| Crystal | Functional | Remark | Result |
|---|---|---|---|
| non-crystalline Mg0.46Si0.3Sc0.24O1.42 | ML-HSE | a learned potential made the glass | predicted electronic band gap taking tail states into account 5.38 eV |
| non-crystalline As0.13Sb0.29Se0.58 | ML-HSE | a learned potential made the glass | predicted band gap excluding tail states 1.87 eV |
| non-crystalline La0.57Sc0.27Si0.16O1.58 | ML-HSE | a learned potential made the glass | predicted electronic band gap taking tail states into account 5.17 eV |
| non-crystalline Si0.18Sb0.15Te0.67 | ML-HSE | a learned potential made the glass | predicted band gap excluding tail states 1.51 eV |
| non-crystalline As0.27Te0.63Se0.1 | ML-r²SCAN+D3 | a learned potential made the glass | predicted band gap excluding tail states 1.00 eV |
| non-crystalline Si0.61Y0.36Ti0.03O1.82 | ML-HSE | a learned potential made the glass | predicted electronic band gap taking tail states into account 5.13 eV |
| non-crystalline In0.32Ga0.08As0.16Se0.44 | ML-HSE | a learned potential made the glass | predicted band gap excluding tail states 2.00 eV |
| non-crystalline Si0.15As0.03Te0.67Se0.15 | ML-HSE | a learned potential made the glass | predicted band gap excluding tail states 1.51 eV |
| amorphous Si78Ta22 oxynitride with 11% N | ML-HSE | a learned potential made the glass | predicted electronic band gap taking tail states into account 3.93 eV |
| amorphous Si78Sc22 oxynitride with 39% N | ML-HSE | a learned potential made the glass | predicted electronic band gap taking tail states into account 4.20 eV |
| amorphous Al57Si38Ta5 oxynitride with 40% N | ML-r²SCAN | a learned potential made the glass | predicted electronic band gap taking tail states into account 3.06 eV |
| non-crystalline silicon tantalum yttrium oxynitride (Ta/(Si+Ta+Y) = 0.45, Y/(Si+Ta+Y) = 0.06, N/(N+O) = 0.38) | ML-HSE | a learned potential made the glass | predicted electronic band gap taking tail states into account 3.33 eV |
| non-crystalline silicon magnesium oxynitride (Mg/(Si+Mg) = 0.25, N/(N+O) = 0.38) | ML-HSE | a learned potential made the glass | predicted electronic band gap taking tail states into account 4.34 eV |
| non-crystalline Ge0.21Si0.09As0.29Te0.41 | ML-HSE | a learned potential made the glass | predicted band gap excluding tail states 1.44 eV |
| non-crystalline Al0.6Si0.21Sr0.12Y0.07O1.54 | ML-r²SCAN | a learned potential made the glass | predicted electronic band gap taking tail states into account 4.29 eV |
| non-crystalline silicon lanthanum oxynitride (La/(Si+La) = 0.49, N/(N+O) = 0.08) | ML-HSE | a learned potential made the glass | predicted electronic band gap taking tail states into account 5.00 eV |
| amorphous Sb83Sc17 oxide | ML-HSE | a learned potential made the glass | predicted electronic band gap taking tail states into account 3.63 eV |
| non-crystalline Ga0.09Si0.37Sb0.04S0.5 | ML-r²SCAN+D3 | a learned potential made the glass | predicted band gap excluding tail states 2.00 eV |
| non-crystalline silicon yttrium aluminum oxynitride (Y/(Si+Y+Al) = 0.17, Al/(Si+Y+Al) = 0.06, N/(N+O) = 0.26) | ML-HSE | a learned potential made the glass | predicted electronic band gap taking tail states into account 4.70 eV |
| non-crystalline Ga0.12Ge0.1As0.36Te0.42 | ML-r²SCAN+D3 | a learned potential made the glass | predicted band gap excluding tail states 1.11 eV |
| amorphous Mg64Al30Sb6 oxide | ML-r²SCAN | a learned potential made the glass | predicted electronic band gap taking tail states into account 3.34 eV |
| non-crystalline Ga0.07As0.21Se0.72 | ML-HSE | a learned potential made the glass | predicted band gap excluding tail states 2.03 eV |
| amorphous Te23Ga8Se69 | ML-HSE | a learned potential made the glass | predicted band gap excluding tail states 1.58 eV |
| non-crystalline Ga0.26Si0.03Sb0.07Se0.07S0.57 | ML-r²SCAN+D3 | a learned potential made the glass | predicted band gap excluding tail states 2.02 eV |
| non-crystalline As0.42Se0.1S0.48 | ML-HSE | a learned potential made the glass | predicted band gap excluding tail states 2.52 eV |
| non-crystalline Si0.63Ta0.19Al0.18O2 | ML-r²SCAN | a learned potential made the glass | predicted electronic band gap taking tail states into account 3.82 eV |
| non-crystalline Ga0.2Ge0.05Se0.75 | ML-r²SCAN+D3 | a learned potential made the glass | predicted band gap excluding tail states 1.39 eV |
| non-crystalline Ge0.2Sb0.05S0.75 | ML-r²SCAN+D3 | a learned potential made the glass | predicted band gap excluding tail states 2.30 eV |
| amorphous Al51Mg35Si14 oxide | ML-r²SCAN | a learned potential made the glass | predicted electronic band gap taking tail states into account 3.94 eV |
| non-crystalline Ge0.09Te0.82S0.09 | ML-HSE | a learned potential made the glass | predicted band gap excluding tail states 1.25 eV |
| amorphous Sr39Si35Y22Sc4 oxynitride with 31% N | ML-HSE | a learned potential made the glass | predicted electronic band gap taking tail states into account 3.57 eV |
| non-crystalline silicon scandium strontium oxynitride (Sc/(Si+Sc+Sr) = 0.39, Sr/(Si+Sc+Sr) = 0.13, N/(N+O) = 0.18) | ML-HSE | a learned potential made the glass | predicted electronic band gap taking tail states into account 4.48 eV |